Estimated by a model fitted to DFT

crystal	method	remark	interface separation energy [J/m²]
hexagonal Ti (10-10) on cubic Pt (110)	estimated r2SCAN+rVV10	-	6.94
tetragonal Nb5Ge3 (110) on rhombohedral Al2O3 (01-12)	estimated r2SCAN+rVV10	this method failed a lab check: work of separation	1.64
trigonal Ni2In3 (0001) on cubic CaF2 (111)	estimated r2SCAN+rVV10	this method failed a lab check: work of separation	0.34
trigonal Ti3O (10-11) on cubic HfW2 (110)	estimated r2SCAN+rVV10	-	4.87